A fitted model's guesses for known or invented materials (not calculations).

| compound | functional | remark | work of separation [J/m²] |
|---|---|---|---|
| nickel monoaluminide (110)/gallium phosphate (01−12) interface | ML-r2SCAN+rVV10 | this method failed a lab check | 0.89 |